Machine-learning estimates, not calculations

estimated r2SCAN+rVV10 predicts that Bi (0001) deposited on PtTe2 (0001) has a work of separation of 0.4 J/m².
estimated r2SCAN+rVV10 gives PdAs2 (100) deposited on YAg (110) a work of separation of 2.57 J/m².